Machine-learning estimates, not calculations

{"compound": "Im-3m Nb(111) on R-3 CaSnO3(01-12)", "method": "ML-predicted r²SCAN+rVV10", "remark": "this method failed a lab check: work of separation", "work of separation [J/m²]": 2.7}
{"compound": "I-42d CuInSe2(101) on Pnnm FeP2(010)", "method": "ML-predicted r²SCAN+rVV10", "work of separation [J/m²]": 0.9}
{"compound": "P4/nmm PrSF(001) on Pnma Sb2Se3(100)", "method": "ML-predicted r²SCAN+rVV10", "work of separation [J/m²]": 0.3}
{"compound": "P6/mmm ScB2(11-20) on P42/nmc ZrO2(001)", "method": "ML-predicted r²SCAN+rVV10", "remark": "this method failed a lab check: work of separation", "work of separation [J/m²]": 1.9}
{"compound": "Immm Ti3B4(001) on F-43m AlP(110)", "method": "ML-predicted r²SCAN+rVV10", "remark": "this method failed a lab check: work of separation", "work of separation [J/m²]": 2.1}
{"compound": "MoGe2 (101) [Pnma]/Cu2ZnGeSe4 (103) [I-42m] interface", "method": "ML-predicted r²SCAN+rVV10", "remark": "this method failed a lab check: work of separation", "work of separation [J/m²]": 1.3}
{"compound": "R-3m Bi(01-12) on P-3m1 CaMg2Bi2(10-11)", "method": "ML-predicted r²SCAN+rVV10", "remark": "this method failed a lab check: work of separation", "work of separation [J/m²]": 0.5}
{"compound": "Bi4Se3 (0001) [R-3m]/ZnS (10-10) [P6_3mc] interface", "method": "ML-predicted r²SCAN+rVV10", "remark": "this method failed a lab check: work of separation", "work of separation [J/m²]": 0.3}